Approximate values: calculated results with some random noise added.

The approximate r²SCAN+rVV10 with HSE06 band edges prediction for the CBO (top layer − the bottom layer) of PtSe2/WS2 bilayer is about -0.12 eV.
Within the approximate r²SCAN+rVV10 with HSE06 band edges approximation, the CBO (top layer − the bottom layer) for LaOBr/MoO3 bilayer takes the value 4.12 eV.
What does approximate r²SCAN+rVV10 with HSE06 band edges give for the CBO (top layer − the bottom layer) of CF/SnS bilayer? -1.4 eV.
The CBO (top layer − the bottom layer) that approximate r²SCAN+rVV10 with HSE06 band edges assigns to CdPSe3/arsenene bilayer is -0.5 eV.
Applied to WSeS/phosphorene bilayer, approximate r²SCAN+rVV10 with HSE06 band edges gives the CBO (top layer − the bottom layer) as about -0.57 eV.
What does approximate r²SCAN+rVV10 with HSE06 band edges give for the CBO (top layer − the bottom layer) of GeSe/WSe2 bilayer? 0.05 eV.
The approximate r²SCAN+rVV10 with HSE06 band edges number for the CBO (top layer − the bottom layer) of MoSTe on MoSeTe is about 0.2 eV.
The approximate r²SCAN+rVV10 with HSE06 band edges value of the CBO (top layer − the bottom layer) for YOBr/CF bilayer is about 2.1 eV.
The CBO (top layer − the bottom layer) for MoSi2N4/HfSe3 bilayer, according to approximate r²SCAN+rVV10 with HSE06 band edges, is 0.9 eV.
For reference, the approximate r²SCAN+rVV10 with HSE06 band edges CBO (top layer − the bottom layer) for HfS2/BiTeCl bilayer is about 0.28 eV.
Note that the approximate r²SCAN+rVV10 with HSE06 band edges CBO (top layer − the bottom layer) for TiNBr/Bi2Te2Se bilayer (remark: unreliable, as it has next to no gap) is about -0.07 eV.
We report the approximate r²SCAN+rVV10 with HSE06 band edges CBO (top layer − the bottom layer) for CaI2/MoTeSe bilayer as about 1.49 eV.
